| crystal | symmetry | system | functional | remark | result |
|---|---|---|---|---|---|
| HfIrSn4 | Cm | (100) surface | ML-r2SCAN | - | work function 4.37 eV |
| SnSe2 monolayer supported on Rh(100) | - | - | ML-r2SCAN+rVV10 with HSE06 band edges | this method failed a lab check | n-type barrier height 0.26 eV |
| KCa6SiP4H4F17 | P-1 | - | ML-HSE06 | - | estimated electronic band gap 3.14 eV |
| Ba2ZnF6 (103) | Immm | from the bulk band edges | ML-HSE06 | - | E_vac − E_VBM 8.50 eV |
| NaLi2MnO4 | Pmn21 | - | ML-r2SCAN+U | - | bulk elastic modulus 62 GPa |
| Rb12Ti2Bi3Cl3F8 | P-1 | - | ML-r2SCAN+rVV10 | - | hole effective mass m_p* 2.22 mₑ |
| C17H16F2O2 | P-1 | - | ML-r2SCAN | - | shear modulus of elasticity 4.48 GPa |
| amorphous Mg42Hf34La24 oxynitride with 11% N | - | - | ML-r2SCAN+rVV10 | a learned potential made the glass | Young modulus 115 GPa |